## ZrTiO4 in P2/c, Nb on Ti's site, in the growth that favours it most
ML-r2SCAN with HSE06 band edges results
remark: further charges may be stable
defect formation energy ΔH_D,q (q = +1, E_F = E_V): -2.82 eV

## Rb4LaPI10O30 in No. 39
ML-r2SCAN shifted to the HSE06 gap + spin-orbit coupling results
Abbe no.: 23.7

## ErCrS4(SH) in No. 14
ML-r2SCAN shifted to the HSE06 gap results
remark: 4f levels left out
estimated energy difference ΔE (absorption onset minus band gap): 0.144 eV

## GaFe5Re6IrRu in No. 216
ML-r²SCAN results
saturation magnetization: 0.345 T

## Ni5P in Cmme
ML-r²SCAN results
net magnetic moment μ: 0.016 μ_B/atom

## CuMgSbO4F2 in Pna21
ML-r2SCAN+U results
saturation magnetization: 0.000 T

## Na7GaCr10O20 in R3m
ML-r2SCAN+U results
saturation magnetization: 0.009 T

## CaIn4Hg3Au5 in No. 12
ML-r²SCAN results
RMS Fermi velocity: 8.6 ×10⁵ m/s

## Sc4Ir2Mg in R-3m
ML-r²SCAN results
interband imaginary permittivity ε″ at 0.5 eV: 46

## BiI3(01-12) (R-3)/RbPrSe2(0001) (R-3m) junction
ML-r2SCAN+rVV10 results
dipole potential step across the interface: 2.35 eV

## (001)-oriented Ge2S3O surface in No. 131
ML-r²SCAN results
estimated forbidden gap width at the crystal surface: 1.26 eV

## Na4CaSn2I7Cl3 in No. 9
ML-r2SCAN+rVV10 results
D_calc: 3.88 g/cm^3